Estimates, from a fitted model

For each compound: ML-estimated band gap energy [eV]; ML-estimated bulk modulus [gigapascals]; ML-estimated average volume per atom [Å^3]; ML-estimated enthalpy of formation from the elements [eV/atom]; ML-estimated Debye temperature Θ_D [K]
Ba3Gd2P4Se0.03S15.97 3.42, 35.3, 24.8, -1.4, 241
MnPb2S0.5O4.5 2.76, 51, 15.82, -1.6, 230
Tl2Te2.85Se0.15 0.58, 22.9, 33.5, -0.19, 117
V1.88P0.12O5 2.16, 77, 12.78, -2.3, 462
Ba0.8Sr0.2TiSe3 0.26, 45.6, 26.0, -1.7, 211
Cu2CoSn0.6Ge0.4Se4 (I-4) 1.14, 60, 22.1, -0.34, 241
Mg2VN3 2.48, 117, 11.89, -1.1, 619
Gd4TiS4O4 1.11, 97, 17.76, -3.0, 326
Y2B5F21 11.35, 26.8, 13.41, -3.5, 324
Hf0.09Zr0.91Se2 1.08, 36.1, 25.1, -1.5, 217
PbSe0.7O0.3 0.49, 53, 25.9, -0.67, 163
Ba2O7SeTe 3.84, 55, 16.50, -2.1, 283
K2Ag8Se3 0.70, 41.7, 22.7, -0.35, 165
Mg0.92Sn0.08O 6.23, 148, 9.83, -3.0, 792
Lu4TiSe4O4 0.29, 84, 18.31, -2.8, 263
CuGaS1.1Se0.9 2.11, 81, 20.1, -0.66, 302
K2Cl6O 2.74, 11.7, 26.4, -1.1, 170
In0.02Al0.98As 2.23, 73, 22.8, -0.58, 385
SbP2SeBr10N3 2.30, 10.3, 30.4, -0.26, 124
La3Ba0.25Pb2.75NO10 2.91, 72, 16.59, -2.4, 260
Ag0.1Cs1.9O 1.66, 19.5, 32.0, -1.2, 117
EuSb4Ga2N4 1.04, 70, 19.50, -0.26, 262
Er0.196La0.784FeO3 2.13, 170, 12.08, -2.9, 467
Bi1.56Sb0.44Te3 0.15, 37.5, 33.2, -0.15, 161
Cd0.98Zn0.02S 2.45, 61, 24.9, -0.78, 218
Sr0.95Ca0.05BaTi2N4 1.67, 108, 15.28, -1.5, 405
PbBiO(VO4) 2.76, 44.8, 15.58, -1.8, 242
AgInS1.7O0.3 (I-42d) 1.84, 55, 22.4, -0.60, 202
Cs2RbScCl6 5.59, 18.1, 33.1, -2.4, 181
Y4IrPbSe6O9 1.71, 76, 18.34, -2.1, 264
Cs3Bi1.56Sb0.44Br9 2.48, 13.0, 38.4, -1.3, 123
CsPbI0.91Br2.09 (Pnma) 2.21, 14.4, 40.5, -1.3, 114